Machine-learning estimates (not simulated directly):

| Formula | Method | Valence offset (film less substrate) [eV] |
|---|---|---|
| orthorhombic ZrO2(100)/cubic GaP(110) interface | ML-r2SCAN+rVV10 with HSE06 band edges | -3.26 |
| P63/mmc BN(0001) on R-3 MgPdF6(01-12) | ML-r2SCAN+rVV10 with HSE06 band edges | 3.23 |
| trigonal La2O3(0001)/LuCuO2(11-20) [P63/mmc] interface | ML-r2SCAN+rVV10 with HSE06 band edges | -1.32 |
| cubic LiZnN(110)/tetragonal La2O2Te(103) interface | ML-r2SCAN+rVV10 with HSE06 band edges | -0.09 |